Machine-learning estimates, not calculations

We ran surrogate r2SCAN+rVV10 on LaH2(111) [Fm-3m] with a RhSi(111) [P213] overlayer and found that its work of interfacial separation is 3.1 J/m2.

When GeO2(01-11) [P3121] with a MgCu2(111) [Fd-3m] overlayer is calculated with surrogate r2SCAN+rVV10 (remark: this method failed a lab check: work of separation), the work of interfacial separation is 3.09 J/m2.

When Ni3Sn4(100) [C2/m] with a HfC(100) [Fm-3m] overlayer is calculated with surrogate r2SCAN+rVV10, the work of interfacial separation is 2.47 J/m2.

When NiAl(110) on HfGeO4(112) (scheelite structure) is calculated with surrogate r2SCAN+rVV10 (remark: this method failed a lab check: a work of adhesion's change between two substrates), the work of separation (WoS) is 1.66 J/m2.